Calculated results with some random noise added

formula  symmetry  case  theory  remark  result
wurtzite gallium(III) nitride  -  nearest-neighbor V_Ga–P_N pair  approximate HSE06  P_N–v_Ga(0) can rearrange into a lower defect; P_N–v_Ga can rearrange into a lower defect  transition level above valence band (0/-1) 1.77 eV
monoclinic HfO2  P21/c  S on O's site next to Sn on Hf's site  approximate HSE06  a level of S_O–Sn_Hf may be missing  binding energy (positive if they attract) (S_O(+4) + Sn_Hf(0) → S_O–Sn_Hf(+4)) 0.25 eV
diamond-cubic germanium  Fd-3m, No. 227  nearest-neighbor V_Ge–Si_Ge pair  approximate HSE06  -  transition level above valence band (-1/-2) 0.31 eV
α-aluminum oxide  -  nearest-neighbor Mg_Al–Mg_Al pair  approximate HSE06  -  binding energy (positive if they attract) (Mg_Al(0) + Mg_Al(0) → Mg_Al–Mg_Al(0)) 0.22 eV
diamond cubic silicon  -  nearest-neighbor V_Si–As_Si pair  approximate HSE06  -  binding energy (positive if they attract) (between neutral defects) 1.71 eV
C (carbon)  Fd-3m, No. 227  nearest-neighbor V_C–Sn_C pair  approximate HSE06  -  binding energy (positive if they attract) (Sn_C(0) + v_C(-1) → Sn_C–v_C(-1)) 8.93 eV
HfZrO4  Pc  C migration by the interstitial mechanism, ordered ferroelectric, charge +4  approximate HSE06  -  migration barrier (along [1 0 0]) 0.61 eV
beta-gallium(III) oxide  -  nearest-neighbor Cl_O–Be_Ga pair  approximate HSE06  -  binding energy (positive if they attract) (Be_Ga(+1) + Cl_O(+1) → Be_Ga–Cl_O(+2)) 0.14 eV
rhombohedral perovskite LAO  -  nearest-neighbor H_i–Mg_Al pair  approximate HSE06  -  binding energy (positive if they attract) (Mg_Al(-1) + H_i(+1) → Mg_Al–H_i(0)) 0.38 eV
α-quartz silicon dioxide  -  N_O defect  approximate HSE06  -  transition level above valence band (+1/0) 1.32 eV
monoclinic zirconium dioxide  P21/c, No. 14  nearest-neighbor V_O–Cl_O pair  approximate HSE06  -  binding energy (positive if they attract) (Cl_O(0) + v_O(-1) → Cl_O–v_O(-1)) 0.27 eV
3C-silicon carbide  -  nearest-neighbor V_C–N_C pair  approximate HSE06  -  binding energy (positive if they attract) (N_C(+1) + v_C(+1) → N_C–v_C(+2)) -0.54 eV
wurtzite aluminum nitride  P63mc, No. 186  nearest-neighbor Si_Al–Sc_Al pair  approximate HSE06  -  binding energy (positive if they attract) (Fermi level at mid-gap) -0.04 eV